The numbers that follow are not calculations or measurements: all are machine-learned estimates of what the specified method would give. Some random noise has been added.

The predicted interstitial trapping energy (energy before capture minus energy after, neutral charge states throughout) for the complex formed when an interstitial iron atom joins a vacancy with three As on neighbouring lattice sites in Si, using ML-HSE06 hybrid DFT, is about 2.3 eV.
Result for tin occupying one Si site in the interfacial region of VGe2/SiGe(001) (remark: an idealized interface), ML-r2SCAN meta-GGA level, segregation energy (final minus initial energy as the dopant leaves the semiconductor interior for the best interface site): -0.3 eV.
ML-r2SCAN+rVV10 | the W(110)/rhombohedral perovskite-structured LaAlO3(11-20) boundary decorated with 6.2 sulfur atoms per square nanometre (remark: this method failed a lab check: a work of adhesion's change between two substrates) | relaxed separation work | about 0.4 J/m^2
Modelling an interstitial tantalum atom held at a vacancy with four Mg on neighbouring lattice sites in Ge (remark: all defects neutral) with ML-HSE06 hybrid DFT, one finds that the stepwise interstitial binding energy is 2.3 eV.
The ML-HSE06 hybrid DFT value of the binding energy (positive if they attract) (between neutral defects) for Br on O's site next to interstitial Hf in rhombohedral LaAlO3 (R-3c) is about 0.2 eV.
The ML-r2SCAN meta-GGA value of the segregation energy per atom (most stable interface position minus a position inside the semiconductor) for substitutional antimony on the Si site at the plane of contact between a-Hf0.9Si0.1O1.45N0.36 and SiGe(001) (remark: an idealized interface; a learned potential made the glass) is -0.2 eV.
[ML-HSE06 hybrid DFT] The association energy (neutral pair from neutral constituents, > 0 is attractive) for substitutional In next to Fe in an interstitial position in diamond-cubic Ge (Fd-3m, cubic) is 1.0 eV.
The ML-HSE06 hybrid DFT number for the binding energy (positive if they attract) (between neutral defects) of Cr incorporated on the Si sublattice adjacent to interstitial Ru in zincblende SiGe (ordered alloy structure) is about 2.21 eV.
Estimated interfacial work of separation for an overlayer of Os(0001) on δ-MoN-structured MoN(0001) with 1.1e15 atoms/cm² of sulfur at the buried interface (remark: this method has passed no lab check, and failed one on pairs that react) (ML-r2SCAN+rVV10): about 1.1 J/m^2.
In ML-r2SCAN meta-GGA, the relaxed adhesion energy (work per area to split the interface, minimized over which surface keeps the impurity) associated with ZrO2(111) (baddeleyite type) coated with Ir(111), with 7.1 atoms of nitrogen per square nanometre at the boundary (remark: not checked against measurements) is about 0.2 J/m^2.
If ML-r2SCAN meta-GGA is used for the interface between Pt3Sn(111) and fluorite-structured CaF2(111) containing 0.83 ML of chromium (remark: not checked against measurements), the resulting relaxed separation work is 0.7 J/m^2.
The value we adopt for the ML-r2SCAN meta-GGA bulk-to-interface segregation energy of substitutional germanium on the Si site at the interface between Er (hcp) and Si(001) (remark: an idealized interface) is 0.19 eV.
For the chromium interstitial at the interface between PtGe and Si(001) (remark: an idealized interface), ML-r2SCAN meta-GGA gives the segregation energy (final minus initial energy as the dopant leaves the semiconductor interior for the best interface site) as -1.7 eV.
With the ML-r2SCAN+rVV10 functional, the work of separation (relaxed separated slabs minus the joined interface, per unit area, with the impurity on its preferred side) for rutile-structured RuO2(110) coated with Ru(0001), with aluminum at an areal density of 5.1 nm^-2 at the boundary (remark: this method has passed no lab check, and failed one on pairs that react) works out to 1.51 J/m^2.
What does ML-HSE06 hybrid DFT give for the full dissociation energy (cost of separating the cluster into a vacancy and individual dopants, all neutral) of a vacant site bordered by one Se and two Mg in substitutional positions in diamond cubic Si (Fd-3m)? about 6.5 eV.
